Rough figures, taken from calculations and perturbed at random

Task: estimate the approximate hybrid DFT (HSE06) result for hafnium-site titanium paired with the oxygen self-interstitial in ferroelectric orthorhombic hafnia.
Answer: E<sub>bind</sub> (positive if bound) for neutral defects 0.39 eV

Q: What does approximate DFT (r2SCAN) give for O migration by the vacancy mechanism in SiC in P63mc (4H, on C's site, paired with a vacancy of C, charge 0)?
A: The migration barrier within the (0 0 1) plane is 2.87 eV.